Neither calculated nor measured, every value below is a machine-learned model's estimate of what the named method would find. Some random noise has been added.

Note on an O–Nb defect pair (O_i–Nb_Mg) in MgO: E_b (neutral pair from neutral constituents, positive means attraction) with ML-predicted HSE06 is 5.9 eV.
Our ML-predicted HSE06 estimate of the binding energy Eb for neutral defects (energy released on pairing) for the Nb–Ta complex (Nb_Si–Ta_i) in zircon-type ZrSiO4 is about 0.90 eV.
The neutral-state binding energy that ML-predicted HSE06 assigns to the first-neighbour pair formed by a single Ru adatom and an added Na atom on top of the layer in 1L MoS2 is 1.1 eV.
With the ML-predicted HSE06 functional, the association energy for neutral pair from neutral constituents (positive if bound) for Mo on Al's site next to O on As's site in zinc-blende AlAs (F-43m) works out to about 0.42 eV.
For interstitial Cu next to interstitial Fe in zinc-blende ZnS (F-43m), the E_bind (isolated defects minus complex) for neutral defects at the ML-predicted HSE06 level of theory is 0.48 eV.
ML-predicted HSE06 binding energy (positive if they attract) (between neutral defects) for a pair made of interstitial vanadium and a barium dopant on a tin site in rutile tin dioxide (P4_2/mnm): 5.3 eV.
The ML-predicted HSE06 result for the E_b (neutral defects, positive = bound) of the Znᵢ–Zrᵢ center in α-tin monoxide (No. 129) is about 0.6 eV.
Estimated pair dissociation energy (energy needed to split the neutral pair into isolated neutral defects) for the nearest-neighbour configuration of one Li atom adsorbed on the sheet and an adsorbed Ag atom in 1L MoTe2 (ML-predicted HSE06): 1.2 eV.
Question: For the Ga–B complex (Ga_Ce–B_i) in ceria (cerium dioxide) (Fm-3m), what is the Eb for neutral pair from neutral constituents (positive = bound) in ML-predicted HSE06? Answer: 3.34 eV.
For the nearest-neighbour configuration of an extra Ru atom on the monolayer and an adsorbed Pt atom in 1L MoTe2, ML-predicted HSE06 gives the binding energy (cost of moving the two defects far apart, all species neutral) as 1.5 eV.
Checked the ML-predicted HSE06 pair dissociation energy (energy needed to split the neutral pair into isolated neutral defects) for one Nb atom in place of a host Mo atom and the V_Se defect on neighbouring sites in 1L MoSe2 and got 1.3 eV.
For P on Zr's site next to Si on Zr's site in monoclinic ZrO2 (P21/c), the binding energy (positive if they attract) (between neutral defects) expected from ML-predicted HSE06 is about 1.34 eV.
What does ML-predicted HSE06 give for the pair binding energy for neutral defects (energy cost of separating the pair) of magnesium substituting for aluminum adjacent to a nitrogen interstitial defect in θ-aluminum oxide (C2/m, #12)? 1.7 eV.
The binding energy of the complex for neutral defects (energy cost of separating the pair) obtained with ML-predicted HSE06 for interstitial Ag next to interstitial Fe in rutile SnO2 (P42/mnm) is about 0.5 eV.
The value we adopt for the ML-predicted HSE06 binding energy of the complex for neutral pair from neutral constituents (positive = bound) of oxygen incorporated on the arsenic sublattice paired with nitrogen at an interstitial site in zincblende GaAs is about 1.9 eV.
As for a pair made of sulfur incorporated on the arsenic sublattice and the zirconium interstitial in CuAu-type InGaAs2 (ordered alloy), the pair binding energy (neutral pair from neutral constituents, energy released on pairing) with ML-predicted HSE06 comes out at 0.5 eV.
